Rough figures, taken from calculations and perturbed at random

wurtzite AlN, nearest-neighbor pair of Zr in place of one Al atom and a Ti atom occupying an Al site / approximate HSE06 / CBM-referenced depth of ε(+2/+1) 2.72 eV
hexagonal La2O3, Si at a La site next to a missing O atom / approximate HSE06 / transition level below conduction band (+1/-1) 0.89 eV